Machine-learning estimates, not calculations

ML-estimated HSE06 predicts that a Fe interstitial defect adjacent to a Fe interstitial defect in monoclinic HfO2 has a binding energy (positive if they attract) (Fe_i(0) + Fe_i(+1) → Fe_i–Fe_i(+1)) of 0.41 eV.